Compound  Space group  Functional  Phonon contribution to the Helmholtz free energy (T = 1000 K) [meV atom⁻¹]
NiSiS3  C2/c, no. 15  ML-r2SCAN+U  -283
Sr6Fe4Po5Te5I4  I-42m  ML-r2SCAN+U+rVV10  -544